amorphous SiO2–HfO2 dielectric stack incorporating a layer of Mg–Y–O with cation fractions of 75% Mg and 25% Y by ML-DFT (r2SCAN) (remark: a learned potential made the glass; this method failed a lab check; the HfO2 is largely crystalline) -> ΔVt -0.366 V
amorphous SiO2/HfO2 with an oxide layer of 50% Mo and 50% Sn by ML-DFT (r2SCAN) (remark: a learned potential made the glass; this method failed a lab check; the HfO2 is largely crystalline) -> ΔVt -0.174 V
amorphous SiO2/HfO2 with an oxide layer of 75% Ti and 25% Ca by ML-DFT (r2SCAN) (remark: a learned potential made the glass; this method failed a lab check; the HfO2 is largely crystalline) -> ΔVt -0.266 V
amorphous SiO2/HfO2 with an oxide layer of 75% B and 25% Ta by ML-DFT (r2SCAN) (remark: a learned potential made the glass; this method failed a lab check; the HfO2 is largely crystalline) -> ΔVt -0.218 V
amorphous SiO2/HfO2 with an oxide layer of 75% Te and 25% Ba by ML-DFT (r2SCAN) (remark: a learned potential made the glass; this method failed a lab check; the HfO2 is largely crystalline) -> ΔVt -0.987 V
amorphous SiO2–HfO2 dielectric stack incorporating a layer of Nb–Ce–O with cation fractions of 50% Nb and 50% Ce by ML-DFT (r2SCAN) (remark: a learned potential made the glass; this method failed a lab check; the HfO2 is largely crystalline) -> ΔVt -0.432 V
amorphous SiO2/HfO2 with a mixed-oxide dipole layer (50% Ba, 50% Sc, 3.6×10¹⁴ cations/cm²) by ML-DFT (r2SCAN) (remark: a learned potential made the glass; this method failed a lab check; the HfO2 is largely crystalline) -> ΔVt -0.869 V
amorphous SiO2/HfO2 with an oxide layer of Sr by ML-DFT (r2SCAN) (remark: a learned potential made the glass; this method failed a lab check; the HfO2 is largely crystalline) -> ΔVt -1.148 V